These calculated values have been blurred a little, so none is exact.

In approximate HSE06+SOC, the electron barrier from the first layer into the second associated with Hg0.0625Zn0.9375Se/Hg0.1875Mg0.8125S on ZnSe(001) is about 0.1 eV.
The approximate r2SCAN number for the binding energy (positive if they attract) (Ga_Zn(+1) + N_O(0) → Ga_Zn–N_O(+1)) of the N–Ga complex (N_O–Ga_Zn) in InGaZnO₄ (indium gallium zinc oxide) (#10, an ordered alloy) is about 0.71 eV.
If approximate HSE06+SOC is used for In0.625Al0.375As0.875Sb0.125/InP on InP(001), the resulting electron barrier from the first layer into the second is about 0.2 eV.
The transition level below conduction band (+1/-1) that approximate HSE06 assigns to the O–F complex (Oᵢ–F_O) in ordered Hf₀.₅Zr₀.₅O₂ (#7, an ordered alloy) (remark: the host may rearrange around F_O–O_i(+1); F_O–O_i(-1) has rearranged away from the named sites) is 3.84 eV.
In approximate PBE0, the binding energy (positive if they attract) (v_O(-1) + H_i(-1) → v_O–H_i(-2)) associated with a vacancy of O next to interstitial H in cubic Y2O3 (Ia-3) is about 0.21 eV.
If you need the binding energy (positive if they attract) (Be_Ga(-1) + v_N(+3) → Be_Ga–v_N(+2)) for Be on Ga's site next to a vacancy of N in wurtzite GaN (P63mc), approximate r2SCAN gives about 2.22 eV.
Note that the approximate r²SCAN with HSE06 band edges hole barrier for Ti3AlC2 on GaN(10-10) (remark: this method failed its lab check) is about 2.8 eV.
Entry for the vacancy–F complex (V_Zr–F_O) in zircon-type ZrSiO₄ (remark: the host may rearrange around F_O–v_Zr(+1)): approximate HSE06 metastable transition level below conduction band (+1/0) = 4.96 eV.
Entry for the BiScO₃–BaZrO₃ heterointerface, strained to LaInO₃ (001): approximate dielectric-dependent hybrid+SOC hole barrier from the first layer into the second = about 0.90 eV.
Here the segregation energy (from the interior of InP) for beryllium substituted for gallium or indium at the interface between In₀.₅Ga₀.₅As and the InP(001) substrate (0.72×10¹⁴ per cm²) is given by approximate r2SCAN as -0.18 eV.
For migration of the Ga_Mo–V_Mo pair in bcc Mo (#229), we find the approximate r2SCAN migration barrier (in all three dimensions) to be about 1.49 eV.
Method: approximate r2SCAN; property: unrelaxed work of separation; structure: a-SiO₂ covered by Pt₃Zn (remark: a learned potential made the glass); value: 0.13 J/m².
For the electron barrier from the lower sheet into the upper for the GaSe/BiITe vdW heterojunction, the approximate r²SCAN+rVV10 with HSE06 band edges value is about 1.40 eV.
With the approximate r²SCAN (VASP, relaxed) functional, the shift of the electron barrier for the selenium atom replacing silicon at film site 14, with 5 titanium and 2 silicon neighbours, in wide sample 6 of an amorphous Ti₀.₅₀Si₀.₅₀ contact to silicon works out to about -0.05 eV.
